Output of a DFT surrogate.

a-SiBAlOxNy (Si:B:Al = 55:23:22, O:N = 51:49) | ML-r2SCAN+rVV10 (remark: a learned potential made the glass) | density: 2.66 g/cm³
Tl on ZnO(0001) | ML-r²SCAN | interface energy: 0.95 J/m²
Pt(001)/CuAlO2(01−12) (delafossite type) interface | ML-r2SCAN+rVV10 with HSE06 band edges | electron barrier: 2.23 eV
Al8SiSb6Te (F-43m) | ML-r2SCAN+rVV10 | bulk modulus: 57 GPa
a-HfLaOxNy (Hf:La = 59:41, O:N = 69:31) | ML-r²SCAN (remark: a learned potential made the glass) | static dielectric constant: 24.0
TaCr2 on AlN(10-10) | ML-r2SCAN with HSE06 band edges (remark: this method failed a lab check) | electron barrier: 2.52 eV
LiCaP (P6_3mc), P vacancy defect (v_P) | ML-r2SCAN+rVV10 with HSE06 band edges (remark: further charges may be stable) | transition level above valence band (+1/0): 1.72 eV
C16H24O6(010) surface (P-1), from the bulk band edges | ML-r²SCAN | ionization energy: 5.64 eV
Ca4Nb2O9 (P21/c), Pm on Ca's site | ML-r2SCAN with HSE06 band edges (remark: further charges may be stable; 4f levels left out) | transition level above valence band (+1/0): 4.41 eV
Gd2Te4O11 (C2/c), Gd vacancy diffusion, ion charge: 3, path: the easiest | ML-HSE06 on a learned potential's paths | migration barrier: 2.29 eV
interface between Sr3Ir and a-Al2O3 | ML-r²SCAN (remark: a learned potential made the glass) | unrelaxed work of separation: 2.18 J/m²
Zn2InTi2TaO10(010) surface (Pbcm) | ML-r²SCAN | surface energy: 0.93 J/m2